Surrogate-model predictions

1. 3C-carborundum, Ti–Ga defect pair (Ti_Si–Ga_C): ML-HSE complex binding energy (neutral defects, > 0 is attractive) 0.53 eV
2. α-gallium mononitride, F–vacancy defect pair (Fᵢ–V_N): ML-estimated HSE complex binding energy (V_N⁺ + Fᵢ⁻ ⇌ (V_N-Fᵢ)⁰, > 0 is attractive) 1.72 eV
3. m-hafnium(IV) oxide, Sc–As defect pair (Sc_Hf–As_Hf): ML-predicted HSE complex binding energy (Fermi level at the host's own trapped hole's level, > 0 is attractive) 0.15 eV
4. rutile titanium(IV) oxide, Zn–Nb defect pair (Zn_Ti–Nb_Ti): estimated HSE complex binding energy (Nb_Ti⁺ + Zn_Ti⁰ ⇌ (Nb_Ti-Zn_Ti)⁺, > 0 is attractive) 0.17 eV
5. α-Al2O3 [R-3c], Sn on Al's site next to Zn on Al's site: surrogate HSE complex binding energy (Sn_Al⁻ + Zn_Al⁻ ⇌ (Sn_Al-Zn_Al)²⁻, > 0 is attractive) -0.3 eV
6. diamond cubic elemental silicon, Fe–As defect pair (Feᵢ–As_Si): ML-estimated HSE complex binding energy (As_Si⁺ + Feᵢ⁰ ⇌ (As_Si-Feᵢ)⁺, > 0 is attractive) -0.01 eV
7. monoclinic indium gallium zinc oxide (InGaZnO₄) [No. 10], Zn–Sb defect pair (Zn_Ga–Sb_In), alloy in an ordered configuration: ML-predicted HSE complex binding energy (Sb_In²⁺ + Zn_Ga⁻ ⇌ (Sb_In-Zn_Ga)⁺, > 0 is attractive) 0.66 eV
8. bixbyite In2O3 [Ia-3], Be on In's site next to a vacancy of O: ML-predicted HSE complex binding energy (Be_In⁰ + V_O²⁺ ⇌ (Be_In-V_O)²⁺, > 0 is attractive) 1.12 eV
9. HfZrO4 [Pc], In on Hf's site next to Sc on Hf's site, an ordered alloy: surrogate HSE complex binding energy (In_Hf⁰ + Sc_Hf⁰ ⇌ (In_Hf-Sc_Hf)⁰, > 0 is attractive) 0.85 eV
10. baddeleyite (zirconium(IV) oxide), W–In defect pair (W_Zr–In_Zr): ML-HSE complex binding energy (In_Zr⁻ + W_Zr⁺ ⇌ (In_Zr-W_Zr)⁰, > 0 is attractive) 0.35 eV
11. beta-gallium sesquioxide [No. 12], Li–vacancy defect pair (Liᵢ–V_Ga): ML-estimated HSE complex binding energy (neutral defects, > 0 is attractive) 4.49 eV
12. wurtzite AlN [P63mc], As on N's site next to Be on Al's site: ML-estimated HSE complex binding energy (As_N⁺ + Be_Al⁻ ⇌ (As_N-Be_Al)⁰, > 0 is attractive) 1.66 eV
13. cubic calcium difluoride (CaF₂) [No. 225], F–W defect pair (Fᵢ–W_Ca): ML-estimated HSE complex binding energy (W_Ca⁻ + Fᵢ⁻ ⇌ (W_Ca-Fᵢ)²⁻, > 0 is attractive) -0.16 eV
14. hexagonal La2O3 [P-3m1], Mn on La's site next to N on O's site: ML-estimated HSE complex binding energy (Mn_La⁰ + N_O⁴⁺ ⇌ (Mn_La-N_O)⁴⁺, > 0 is attractive) 1.51 eV
15. wurtzite zinc monoxide [No. 186], Cu–Sn defect pair (Cuᵢ–Sn_Zn): ML-HSE complex binding energy (Sn_Zn²⁺ + Cuᵢ⁺ ⇌ (Sn_Zn-Cuᵢ)³⁺, > 0 is attractive) -0.95 eV
16. rutile tin(IV) oxide, Mg–Ca defect pair (Mg_Sn–Ca_Sn): estimated HSE complex binding energy (neutral defects, > 0 is attractive) 1.79 eV
17. ZB indium monophosphide, vacancy–Lu defect pair (V_In–Lu_In): estimated HSE complex binding energy (Lu_In⁰ + V_In⁰ ⇌ (Lu_In-V_In)⁰, > 0 is attractive) 0.2 eV
18. diamond-cubic Ge [Fd-3m], interstitial K next to interstitial N: estimated HSE complex binding energy (Kᵢ⁺ + Nᵢ⁺ ⇌ (Kᵢ-Nᵢ)²⁺, > 0 is attractive) 0.31 eV
19. cubic zinc monosulfide, O–Ti defect pair (Oᵢ–Ti_Zn): ML-estimated HSE complex binding energy (Ti_Zn⁰ + Oᵢ⁰ ⇌ (Ti_Zn-Oᵢ)⁰, > 0 is attractive) 1.78 eV
20. cuprite (red copper oxide), Ta–Be defect pair (Ta_Cu–Be_Cu): surrogate HSE complex binding energy (neutral defects, > 0 is attractive) -2.34 eV
21. alpha-quartz SiO2 [P3221], Na on Si's site next to Nb on Si's site: ML-predicted HSE complex binding energy (Na_Si⁻ + Nb_Si⁺ ⇌ (Na_Si-Nb_Si)⁰, > 0 is attractive) 2.33 eV
22. beta-Si3N4 [P63/m], Ga on Si's site next to Mn on Si's site: estimated HSE complex binding energy (Ga_Si⁻ + Mn_Si⁰ ⇌ (Ga_Si-Mn_Si)⁻, > 0 is attractive) 0.09 eV
23. zinc-blende gallium monoarsenide [No. 216], Cl–Mo defect pair (Clᵢ–Mo_Ga): surrogate HSE complex binding energy (Mo_Ga⁰ + Clᵢ⁻ ⇌ (Mo_Ga-Clᵢ)⁻, > 0 is attractive) 0.69 eV
24. zinc-blende boron nitride, C–F defect pair (Cᵢ–F_N): estimated HSE complex binding energy (F_N²⁺ + Cᵢ⁰ ⇌ (F_N-Cᵢ)²⁺, > 0 is attractive) 1.87 eV
25. zinc-blende SiGe, vacancy–Be defect pair (V_Si–Be_Ge), alloy in an ordered configuration: ML-predicted HSE complex binding energy (Be_Ge²⁻ + V_Si⁺ + h⁺ ⇌ (Be_Ge-V_Si)⁰, > 0 is attractive) 1.35 eV